Wherever a method is named below, the value is a machine-learned estimate of what it would give, not a calculation or measurement. Some random noise has been added.

For the relaxed work of separation (impurity left on the energetically preferred surface) for the Pt(001)/ZnO(10-10) stack with fluorine at 0.18 monolayer coverage between the layers (remark: this method failed a lab check: a work of adhesion's change between two substrates), the estimated r²SCAN+rVV10 value is 1.4 J/m^2.
The predicted binding energy of the complex (positive = bound) for neutral pair from neutral constituents for the complex formed by Mn on a lattice site and Ba on a lattice site in Ge, using estimated HSE06, is 1.5 eV.
What does estimated HSE06 give for the interstitial trapping energy (energy before capture minus energy after, neutral charge states throughout) of the complex formed when the vanadium interstitial joins a complex of one vacancy and two Ge on adjoining lattice sites in silicon? about 3.12 eV.
Checked the estimated HSE06 stepwise interstitial binding energy for interstitial aluminum attached to a vacancy whose nearest neighbours include four Sb in diamond-cubic Ge (remark: all defects neutral) and got about 2.5 eV.
Based on estimated r2SCAN, the work of separation after relaxation for the NiAl(110)-on-BeAl2O4(100) interface carrying a sheet density of 5.2e14 boron atoms per cm² (remark: not checked against measurements) is estimated at 1.3 J/m^2.
The estimated r2SCAN interface segregation energy (referenced to the dopant inside the semiconductor, negative if the best interface site attracts it) for an extra cobalt atom between lattice sites at the interface of Ta5Sb4 (relaxed from COD 2008329) on Ge(111) (remark: an idealized interface) is -2.0 eV.
When Pd on Si's site next to Te on Si's site in diamond cubic Si (Fd-3m) is treated with estimated HSE06, the binding energy of the complex (> 0 is attractive) for neutral pair from neutral constituents is 2.1 eV.
In estimated HSE06, the binding energy (energy cost of separating the pair) for neutral pair from neutral constituents associated with Ni on Ge's site next to interstitial Mn in zinc-blende SiGe (F-43m, an ordered alloy) is 2.3 eV.
Going by estimated r2SCAN, the relaxed work of separation (impurity left on the energetically preferred surface) for the Pd(111)/baddeleyite-type ZrO2(111) boundary decorated with carbon impurities at 1.2e15 cm⁻² (remark: not checked against measurements) should be 0.2 J/m^2.
Note on the Mo_i defect at the buried interface of VGe2-covered Si(001) (remark: an idealized interface): interfacial dopant segregation energy with estimated r2SCAN is -1.61 eV.
Q: What is the estimated r2SCAN interface segregation energy for the V (bcc)/Ge(001) heterointerface hosting indium substituting for Ge (remark: an idealized interface)? A: -0.94 eV.
